Surrogate-model predictions

Within surrogate HSE06, Li on Hf's site next to Sn on Hf's site in polar orthorhombic HfO2 is found to have a charge-neutral pair binding energy of 0.36 eV.
Within ML-HSE06, the Si_Ga-Co_i complex in wurtzite GaN is found to have a binding energy (attraction positive) for Si_Ga(+1) + Co_i(+1) + 2 e⁻ → Si_Ga–Co_i(0) of -0.5 eV.
Within ML-predicted HSE06, a nearest-neighbor pair of interstitial Cl and substitutional La on the Zr sublattice in monoclinic ZrO2 is found to have an energy gain upon La_Zr(-1) + Cl_i(-1) → La_Zr–Cl_i(-2) of 0.42 eV.
Within ML-HSE06, cadmium at a silicon site paired with yttrium in place of one silicon atom in β-Si3N4 is found to have a reaction energy gain for Cd_Si(-2) + Y_Si(-1) → Cd_Si–Y_Si(-3) of -1.1 eV.
Ta in place of one Ga atom next to Zr substituting for Ga in β-Ga2O3 (C2/m) was studied in surrogate HSE06, where its binding energy of the pair in charge state +1 equals 0.18 eV.
Germanium in place of one indium atom paired with interstitial nickel in cubic In2O3 was studied in estimated HSE06, where its stabilization energy of the pair in Ge_In(+1) + Ni_i(+1) → Ge_In–Ni_i(+2) equals -0.15 eV.
The nearest-neighbour pair of an empty O lattice site and the S-on-O substitution in quartz-type GeO2 was studied in estimated HSE06, where its binding energy (positive if they attract) (S_O(0) + v_O(+2) → S_O–v_O(+2)) equals 0.72 eV.
Fe occupying one La site immediately neighbouring substitutional Ge on the La site in hexagonal La2O3 (P-3m1) was studied in estimated HSE06, where its binding energy when E_F lies at mid-gap equals 0.3 eV.
Within estimated HSE06, the Ge_Ga substitutional defect and one Sn atom in place of a host Ga atom side by side in 3C-GaP is found to have a binding energy (positive if they attract) (Fermi level at mid-gap) of -0.32 eV.
Within ML-HSE06, Br in place of one O atom next to an extra, interstitial O atom in α-quartz SiO2 (P3221) is found to have a binding energy (positive if they attract) (Fermi level at mid-gap) of 2.99 eV.
Within surrogate HSE06, the nearest-neighbour configuration of substitutional Se on the Si site and substitutional C on the Si site in 4H-SiC is found to have a E_B (neutral) of 0.53 eV.
Within ML-HSE06, Sn on Al's site next to interstitial Be in α-Al2O3 is found to have a binding energy (positive if they attract) (Sn_Al(+1) + Be_i(+2) → Sn_Al–Be_i(+3)) of -0.87 eV.
The Nb_Al-Zr_Al pair in wurtzite AlN was studied in ML-HSE06, where its binding energy (attraction positive) for Nb_Al(+1) + Zr_Al(+1) → Nb_Al–Zr_Al(+2) equals -0.23 eV.
Within ML-predicted HSE06, Mn at an interstitial site as a nearest neighbour of substitutional C on the Si site in zircon-type ZrSiO4 is found to have a E_B (neutral) of 1.33 eV.
A complex of a Cl_O substitution and Lu replacing an Al atom in rhombohedral LaAlO3 (R-3c) was studied in ML-predicted HSE06, where its binding energy of the pair in charge state +3 equals 0.28 eV.
N at an O site paired with interstitial Cu in bixbyite Sc2O3 was studied in estimated HSE06, where its binding energy for N_O(-1) + Cu_i(+2) → N_O–Cu_i(+1) equals 1.29 eV.
Within ML-estimated HSE06, the Re_In-Te_P pair in zinc-blende InP is found to have a binding energy of the neutral pair of 0.32 eV.
Within ML-estimated HSE06, Ga on the B sublattice and Ga on the B sublattice on neighbouring sites in BN (F-43m) is found to have a binding energy with the Fermi level at the valence band's top of -0.28 eV.
Within ML-predicted HSE06, substitutional S on the Si site adjacent to one Fe atom in an interstitial position in silicon is found to have a binding energy (attraction positive) for S_Si(+1) + Fe_i(+1) → S_Si–Fe_i(+2) of 0.31 eV.
W on Hf's site next to a vacancy of Zr in Hf0.5Zr0.5O2 in hafnia's polar orthorhombic form, with Hf and Zr in alternate (001) planes was studied in surrogate HSE06, where its binding energy (positive if they attract) (W_Hf(-1) + v_Zr(-4) → W_Hf–v_Zr(-5)) equals -0.32 eV.